Machine-learning estimates, not calculations

We ran ML-predicted HSE06 on interstitial Co immediately neighbouring the Cd-on-Mg substitution in MgO (Fm-3m) (remark: shallow levels aren't counted) and found that its transition level above valence band (0/-1) is 5.86 eV.